Estimates from a network trained on simulations

Within ML-GGA-PBEsol, Au8Ge3 [C2/m, monoclinic] is found to have an estimated VBM–CBM gap of 0.0 eV.

Fe6GaC [P-6m2, hexagonal] was studied in ML-r²SCAN, where its estimated VBM–CBM gap equals 0.0 eV.

Within ML-r²SCAN, Dy2MoO4(SeO3)2 [P-1] (remark: 4f levels left out) is found to have an estimated VBM–CBM gap of 3.4 eV.

Within ML-r²SCAN, La2Mg4Cr4N5 [P1, triclinic] is found to have an estimated VBM–CBM gap of 0.0 eV.